A fitted model's guesses for known or invented materials (not calculations).

1. Ba2Mg2GeMo3O14 [P2_1/c]: ML-r2SCAN, of the electrons alone, at long wavelengths birefringence 0.052
2. MgFe3In8O16 [C2/c]: ML-r2SCAN+U and HSE06 birefringence 0.030
3. TlPt2S3 [R-3m]: ML-DFT (r2SCAN) birefringence 0.689
4. CaNa2ZrF8 [I-4]: ML-DFT (r2SCAN) birefringence 0.009
5. Co2Bi2S6 [C2/m]: ML-hybrid DFT (HSE06) birefringence 0.923
6. La3MnGaS7 [P6_3]: ML-hybrid DFT (HSE06) birefringence 0.010
7. MgSc7Ga4O16 [Immm]: ML-PBEsol+U, on the structure from r2SCAN+U, of the electrons alone, at long wavelengths birefringence 0.123
8. Ag2Mn(SO4)2 [P2_1/c]: ML-hybrid DFT (HSE06) birefringence 0.025
9. Mg(HSO4)2 [P2_1/c]: ML-DFT (r2SCAN) birefringence 0.040
10. HgCr2S4 [Fd-3m]: ML-r2SCAN and HSE06 birefringence 0.003
11. PbBi4Te7 [P-3m1]: ML-DFT (r2SCAN) birefringence 0.823
12. Al7Te10 [R32]: ML-hybrid DFT (HSE06) birefringence 0.043
13. ZnIn2PbO6 [C2/c]: ML-r2SCANh, of the electrons alone, at long wavelengths birefringence 0.097
14. CrSbO5 [C2/m]: ML-HSE06, on the structure from r2SCAN+rVV10, of the electrons alone, at long wavelengths birefringence 0.235
15. Li12ZnTa14O42 [P1]: ML-r2SCAN, of the electrons alone, at long wavelengths birefringence 0.033
16. Bi2Te2Se [P21/m]: ML-r2SCAN and r2SCAN+rVV10 birefringence 1.354
17. NaIn5S8 [F-43m]: ML-r2SCANh, of the electrons alone, at long wavelengths birefringence 0.000
18. Rh5O6(GaO3) [Cmc2_1]: ML-hybrid DFT (HSE06) birefringence 0.087
19. VSiO3 [Pmmn]: ML-r2SCAN, of the electrons alone, at long wavelengths birefringence 0.075
20. Rb2Si(IO3)6 [R-3]: ML-DFT (r2SCAN) birefringence 0.062
21. Cs2In2CuP3 [I222]: ML-HSEsol, of the electrons alone, at long wavelengths birefringence 0.457
22. Ba3(AsO4)2 [P-3m1]: ML-r2SCAN, of the electrons alone, at long wavelengths birefringence 0.020
23. Sr4SbAsO [I4mm]: ML-hybrid DFT (HSE06) birefringence 0.069
24. BiCrSnO6 [Pbca]: ML-HSE06, on the structure from r2SCAN+U, of the electrons alone, at long wavelengths birefringence 0.141
25. La6ZnGe2S14 [P3]: ML-DFT (r2SCAN) birefringence 0.013
26. KZnSb [P6_3/mmc]: ML-hybrid DFT (HSE06) birefringence 1.108
27. CdAl2Cl8 [C2/c]: ML-r2SCAN and r2SCAN+rVV10 birefringence 0.034
28. CuTaO3 [C2/m]: ML-hybrid DFT (HSE06) birefringence 0.156
29. Sr3CaGe2O6 [P-3m1]: ML-hybrid DFT (HSE06) birefringence 0.089
30. orthorhombic Sc2Mo3O12: ML-hybrid DFT (HSE06) birefringence 0.021
31. Al5O6(ScO3) [Cmc21]: ML-DFT (r2SCAN) birefringence 0.019
32. MgSe [Fm-3m]: ML-r2SCAN+rVV10 and HSE06 birefringence 0.000